{"formula": "hexagonal intermetallic Mg2Zn", "sg": "P6_3/mmc", "xc": "ML-DFT (r2SCAN)", "bulk modulus [GPa]": 48}
{"formula": "rhombohedral bismuth tungsten oxide Bi6WO12", "sg": "R-3", "xc": "ML-DFT (r2SCAN)", "bulk modulus [GPa]": 73}
{"formula": "triclinic Mg3Zr2ScTlO9", "sg": "P-1", "xc": "ML-DFT (r2SCAN)", "bulk modulus [GPa]": 101}
{"formula": "Sr2Pd6SnN", "sg": "Fm-3m", "xc": "ML-DFT (r2SCAN)", "bulk modulus [GPa]": 113}
{"formula": "monoclinic intermetallic Bi9Ru", "sg": "Cm", "xc": "ML-r²SCAN+rVV10", "bulk modulus [GPa]": 34}
{"formula": "orthorhombic barium iridium boride BaIr2B2", "sg": "Fddd", "xc": "ML-DFT (r2SCAN)", "bulk modulus [GPa]": 165}
{"formula": "tetragonal intermetallic TaSn2Au5", "sg": "I4/mmm", "xc": "ML-DFT (r2SCAN)", "bulk modulus [GPa]": 114}
{"formula": "cubic intermetallic TiFeIrIn", "sg": "F-43m", "xc": "ML-DFT (r2SCAN)", "bulk modulus [GPa]": 161}
{"formula": "cubic lithium strontium rhenium oxide LiSr2ReO6", "sg": "Fm-3m", "xc": "ML-DFT (r2SCAN)", "bulk modulus [GPa]": 101}
{"formula": "CaZnCuF6", "sg": "P-31m", "xc": "ML-r²SCAN+U", "bulk modulus [GPa]": 78}
{"formula": "C9H15N5O3", "sg": "P-1", "xc": "ML-r²SCAN+rVV10", "bulk modulus [GPa]": 14}
{"formula": "orthorhombic Mg6Cu2Ge5Pt27", "sg": "Cmcm", "xc": "ML-DFT (r2SCAN)", "bulk modulus [GPa]": 200}
{"formula": "monoclinic rhodium titanium selenide RhTi2Se4", "sg": "C2/m", "xc": "ML-DFT (r2SCAN)", "bulk modulus [GPa]": 89}
{"formula": "monoclinic intermetallic Sc8Cu2Al", "sg": "C2/m", "xc": "ML-DFT (r2SCAN)", "bulk modulus [GPa]": 68}
{"formula": "monoclinic lanthanum scandium sulfide LaSc3S6", "sg": "P2_1/m", "xc": "ML-DFT (r2SCAN)", "bulk modulus [GPa]": 82}
{"formula": "monoclinic SrBi2IrRu5Rh", "sg": "C2", "xc": "ML-DFT (r2SCAN)", "bulk modulus [GPa]": 108}